# Output of a DFT surrogate for real and hypothetical materials

With ML-r2SCAN meta-GGA, we obtain for CrMo2F9 in Cmcm an electron effective mass m* of 3.6 m0.

Calculations on NaTlS2O8 in P-3m1 with ML-r2SCAN meta-GGA yield an electron effective mass m* of 0.87 m0.

With ML-r2SCAN+U, we obtain for LaWO4 in P21/c an electron effective mass m* of 2.31 m0.

Calculations on SnMoO3·3H2O in P21/c with ML-r2SCAN+rVV10 yield an electron effective mass m* of 5.2 m0.

With ML-r2SCAN+rVV10, we obtain for C14H12HgN8S2 in P-1 an electron effective mass m* of 4.8 m0.

With ML-r2SCAN+rVV10, we obtain for SrCaHgP2 in Cmc21 an electron effective mass m* of 0.214 m0.

Calculations on CaZr2N2H10 in C2 with ML-r2SCAN+rVV10 yield an electron effective mass m* of 1.20 m0.

With ML-r2SCAN meta-GGA, we obtain for Ca3Cr8CdO28 in Imm2 an electron effective mass m* of 9.8 m0.

Calculations on Ag2ZnAuF6 in P-1 with ML-r2SCAN meta-GGA yield an electron effective mass m* of 7.4 m0.

Calculations on Rb2CsGaO3 in C2/m with ML-r2SCAN meta-GGA yield an electron effective mass m* of 0.39 m0.

With ML-r2SCAN meta-GGA, we obtain for CaLi2TiS4 in I-42m an electron effective mass m* of 1.75 m0.

Calculations on Na6O(AsO4)Br in F-43m with ML-r2SCAN meta-GGA yield an electron effective mass m* of 0.43 m0.

With ML-r2SCAN+rVV10, we obtain for C8H16N2O6Zn in P-1 an electron effective mass m* of 8.4 m0.

With ML-r2SCAN+rVV10, we obtain for C11H12IBr3O in P-1 an electron effective mass m* of 4.7 m0.

With ML-r2SCAN meta-GGA, we obtain for GaB31N32 in P-43m an electron effective mass m* of 0.48 m0.

With ML-r2SCAN meta-GGA, we obtain for GdAu3O6 in P63mc an electron effective mass m* of 1.84 m0.

Calculations on TiMnAg10GeS10 in Pna21 with ML-r2SCAN meta-GGA yield an electron effective mass m* of 0.28 m0.

Calculations on Ti2V(PO4)3 in R-3c with ML-r2SCAN+U yield an electron effective mass m* of 12.9 m0.

With ML-r2SCAN meta-GGA, we obtain for CaLaGaHfO6 in Pc an electron effective mass m* of 1.82 m0.

Calculations on Rb6H4Se in Cmcm with ML-r2SCAN+rVV10 yield an electron effective mass m* of 0.79 m0.

With ML-r2SCAN+rVV10, we obtain for Sr2SbO2SI in P21/m an electron effective mass m* of 0.87 m0.

With ML-r2SCAN meta-GGA, we obtain for MgAgAlF6 in P312 an electron effective mass m* of 0.60 m0.

Calculations on MgAs6O5F19 in P1 with ML-r2SCAN+U+rVV10 yield an electron effective mass m* of 5.8 m0.

With ML-r2SCAN meta-GGA, we obtain for BaRh2(SO3)4 in P2/c an electron effective mass m* of 2.8 m0.